Predictions of a model fitted to DFT for known or invented materials.

Sr5PoS4 (C2/m) | ML-r2SCAN meta-GGA | estimated electronic band gap 1.84 eV
La5InAl5 (P-6m2, hexagonal) | ML-r2SCAN meta-GGA | estimated electronic band gap 0.00 eV
Cs3Rb6Cu4Mo3Se6O35 (P1, triclinic) | ML-r²SCAN+U | estimated electronic band gap 2.05 eV
MnRuGe2 (P4/nmm) | ML-r2SCAN meta-GGA | estimated electronic band gap 0.00 eV
ZrNbMg (P4/nmm, tetragonal) | ML-r2SCAN meta-GGA | estimated electronic band gap 0.00 eV
Sb6As2P6Se3 (P31m, trigonal) | ML-r²SCAN+D4 | estimated electronic band gap 0.24 eV
Rb2HgSnSe4 (I-42m, tetragonal) | ML-r²SCAN+rVV10 | estimated electronic band gap 1.80 eV
Sr3Zn3Si (C2/m, monoclinic) | ML-r2SCAN meta-GGA | estimated electronic band gap 0.00 eV
Sr6Ca3Ni (C2/m, monoclinic) | ML-r2SCAN meta-GGA | estimated electronic band gap 0.00 eV
CdPd3O4 (Pm-3n) | ML-r2SCAN meta-GGA | estimated electronic band gap 0.00 eV
Y6Be3N8F2 (R-3m, rhombohedral) | ML-DFT-LDA | estimated electronic band gap 0.12 eV
SrClF5 (I4/mcm) | ML-r2SCAN meta-GGA | estimated electronic band gap 3.76 eV
PdIr2NiSi (P4/mmm, tetragonal) | ML-r2SCAN meta-GGA | estimated electronic band gap 0.00 eV
Gd3AlS6 (Cmc21, orthorhombic) | ML-r²SCAN+rVV10 | estimated electronic band gap 2.47 eV
AlCo2RuO5 (Amm2, orthorhombic) | ML-r²SCAN+U | estimated electronic band gap 0.34 eV
Tl2CBr4 (Cmm2) | ML-r²SCAN+U+rVV10 | estimated electronic band gap 2.64 eV
MgNiSe2 (I212121, orthorhombic) | ML-r²SCAN+rVV10 | estimated electronic band gap 0.53 eV
AlNb3O6 (P-62m, hexagonal) | ML-r²SCAN+U | estimated electronic band gap 1.10 eV
CuGa2Si2N5 (C2, monoclinic) | ML-r2SCAN meta-GGA | estimated electronic band gap 1.54 eV
Sr2AgCr3Sb4 (P-4m2) | ML-r2SCAN meta-GGA | estimated electronic band gap 0.00 eV
ZnBe2N2 (I4/mmm, tetragonal) | ML-r2SCAN meta-GGA | estimated electronic band gap 1.70 eV
NbMo2Al (P4122, tetragonal) | ML-r2SCAN meta-GGA | estimated electronic band gap 0.00 eV
ScMgSn3 (Pbcm) | ML-r2SCAN meta-GGA | estimated electronic band gap 0.00 eV
Fe2SnS2 (I4/mmm, tetragonal) | ML-DFT (PBEsol) | estimated electronic band gap 0.00 eV